Machine-learning estimates, not calculations

[ML-estimated r2SCAN+rVV10] Pm-3m NdCd(100) deposited on Fm-3m Cs2ZrCl6(111) (remark: this method failed a lab check: work of separation): work of separation W_sep = 0.52 J/m2
[ML-estimated r2SCAN+rVV10] P6_3/mmc ZrNi3(0001) deposited on P6_3/mmc Ru(10-11): work of separation W_sep = 4.73 J/m2